Surrogate-model predictions

When Ce(001) on TaN(10−11) (ε-TaN structure) is calculated with ML-estimated r2SCAN+rVV10 (remark: this method has passed no lab check, and failed one on pairs that react), the work of separation is 3.29 J/m2.